| compound | space group | case | theory | remark | result |
|---|---|---|---|---|---|
| BiInTe(01$\bar{1}$3) | P$\bar{3}$m1 | - | ML-RPBE | - | adsorption energy of H by RPBE 0.33 eV |
| Hf$_{2}$RhCu | P4/mmm | - | ML-r2SCAN meta-GGA | - | plasma frequency 4.92 eV |
| InAsP (P content 56.25%)/InGaAs (In content 31.25%) heterojunction, (001) orientation, at the in-plane lattice constant of Si | - | - | ML-HSE06 with spin–orbit coupling | this method failed a lab check | hole barrier from the first layer into the second -0.10 eV |
| bilayer ZrIrS$_{4}$ | - | - | ML-r²SCAN+rVV10 | this method failed a lab check | work of separation 0.348 J/m² |
| Ba6Mn3Te2 | P-3m1 | - | ML-r2SCAN meta-GGA | - | shear modulus 9.4 GPa |
| Mn3V8Cr2Co3Mo2 | P-3m1 | - | ML-r2SCAN meta-GGA | - | plasma frequency 2.72 eV |
| Sc7Ir2As2 | Imm2 | - | ML-r2SCAN meta-GGA | - | plasma frequency 1.61 eV |
| NaH(100)/BaTe(100), coincidence cell 2 | - | - | ML-r²SCAN+rVV10 | this method failed a lab check | work of separation 0.27 J/m² |
| NaInSe2 | I-42d | - | ML-r2SCAN meta-GGA | - | mean linear thermal expansion at 300 K 10.9 ppm/K |
| Ca3Zn2O6 | I4/mmm | Ca migration by the vacancy mechanism, charge: 2, path: the easiest | ML-HSE06 on a learned potential's paths | - | migration barrier 0.96 eV |
| K$_{3}$CaNi$_{2}$Br$_{9}$ | Cmc2$_{1}$ | - | ML-HSE06 hybrid DFT | - | electronic permittivity 3.21 |
| Si3Sb3Te2Se | I41/acd | - | ML-HSE06 hybrid DFT | - | estimated band gap 0.57 eV |
| SnO$_{2}$(100) covered by Ti(0001), coincidence cell 3 | - | - | ML-r²SCAN+rVV10 with HSE06 band edges | this method failed a lab check | electron barrier -0.60 eV |
| amorphous Fe76Ta13Cu11 | - | - | ML-r2SCAN meta-GGA | a learned potential made the glass | density 9.53 g/cm³ |
| FeSbCl$_{6}$ | P$\bar{3}$1c | - | ML-r²SCAN+U+rVV10 | - | hole mass 3.4 m_e |
| LaPdAgSn$_{2}$(110) | I$\bar{4}$m2 | - | ML-r2SCAN meta-GGA | - | work function 3.77 eV |